Predictions of a model fitted to DFT (not first-principles results):

Formula  Space group  Theory  ΔH<sub>f</sub> [eV/atom]
Li<sub>2</sub>CuHgF<sub>8</sub>  C2/m  ML-r2SCAN  -1.98